PbErCuSe₃ (Pnma) / ML-DFT (r2SCAN) / shear modulus: 26.1 GPa